Q: What does ML-r2SCAN+rVV10 give for CaSrNiPt [R3m]?
A: The net moment is 0.00 μB/atom.

Q: What does ML-r2SCAN+U give for MgNi(BO₃)₂ [R-3]?
A: The net moment is 0.00 μB/atom.

Q: What does ML-r²SCAN give for Hf₂₇Zr₂₆YN₅₄ [P-1]?
A: The net moment is 0.00 μB/atom.

Task: estimate the ML-r2SCAN+rVV10 result for Na2BaZnSb2 [Pmc21].
Answer: net moment 0.00 μB/atom